formula	space group	system	method	remark	result
barium zincate	Cm, no. 8	Oᵢ center	ML-HSE06	further charges may be stable	(+/0) level relative to the valence band maximum 0.37 eV
MgZn2-type LuRe₂	-	(0001) face	ML-r2SCAN	-	r²SCAN adsorption energy of O -2.10 eV
BaTiO3/LaAl0.5Sc0.5O3 on Sr0.5Pb0.5Zr0.25Hf0.75O3(001)	-	-	an ML model of a dielectric-dependent hybrid + spin-orbit coupling	this method failed a lab check	valence band offset (first layer relative to the second layer) 0.38 eV
Cr₃Ni₂Te₇	Cm, no. 8	-	ML-r2SCAN	-	estimated band gap 0.00 eV
MoMnP	P-62m	(10-10) surface	ML-RPBE	-	RPBE ΔE_ads(*N) -1.14 eV
ZrMn₄Ga₄Al₄	I4/mmm, no. 139	(100) face	ML-RPBE	-	RPBE ΔE_ads(*H) -0.51 eV
Rb₂ZnRhO₄	P2/c, no. 13	-	ML-HSE06	-	estimated band gap 1.74 eV
Ba₂CdAs₂	Pmmn, no. 59	-	ML-r2SCAN	-	optical dielectric constant calculated with r2SCAN 9.5
BaSr4O5	C2/m	-	ML-r2SCAN+rVV10	-	bulk modulus K 91 GPa
Sn₃Ag₂F₄	P3m1, no. 156	-	ML-r2SCAN, quasi-harmonic to first order	-	mean linear thermal expansion coefficient at 300 K from r2SCAN 22.8 ppm/K
In(101) on IrSi(011) (MnP structure)	-	-	ML-r2SCAN+rVV10	this method failed a lab check	work of separation (WoS) 1.87 J/m^2
ScRh₂Ce	Fm3̄m, no. 225	(100) face	ML-r2SCAN	-	electron work function 3.37 eV
Y3Ru on amorphous HfO2 with 2 O/nm² between them	-	-	ML-r2SCAN	a learned potential made the glass; this method failed a lab check	EWF 3.31 eV
P4/nmm LaOCl(001)/R3̄m KYS₂(0001) interface, coincidence cell 3	-	-	ML-r2SCAN+rVV10 with HSE06 band edges	-	valence band offset (film relative to the substrate) -4.79 eV
Y4Pt2C3	P4/mmm	(001) surface	ML-r2SCAN	-	r²SCAN adsorption energy of F -2.52 eV
Cmcm YGe(001) on Pnnm RuSb2(010)	-	-	ML-r2SCAN+rVV10 with HSE06 band edges	this method failed a lab check	Schottky barrier height for electrons -0.11 eV
ScGaTe₂	R3̄m, no. 166	(101̄4) face	ML-r2SCAN	-	specific surface energy 0.28 J/m^2
a-InSe (atomic ratio In:Se = 15:85)	-	-	ML-r2SCAN+rVV10	a learned potential made the glass	density 4.73 g/cm3
Gd₃ScO₆	Ia3̄, no. 206	Vac_O center	ML-r2SCAN with HSE06 band edges	further charges may be stable	(0/−) level relative to the valence band maximum 4.79 eV
NdSi2F11	Ibam	-	ML-r2SCAN	-	E_f -3.67 eV per atom
Au5Sn on c-BN(001)	-	-	ML-r2SCAN	-	interface energy per unit area 4.53 J/m^2
I4̄2d ZnGeP₂(110)/Fm3̄m LaN(100) interface	-	-	ML-r2SCAN+rVV10 with HSE06 band edges	-	valence band offset (film relative to the substrate) 0.26 eV
Y2Sc4Si6O21	C2	(20-1) surface	ML-r2SCAN	-	E_vac − E_VBM 7.28 eV
In₀.₆₂₅Al₀.₃₇₅As–In₀.₀₆₂₅Al₀.₃₇₅Ga₀.₅₆₂₅As₀.₁₂₅P₀.₈₇₅ heterointerface (substrate: GaSb(110))	-	-	ML-HSE06 + spin-orbit coupling	this method failed a lab check	valence band offset (first layer relative to the second layer) -0.03 eV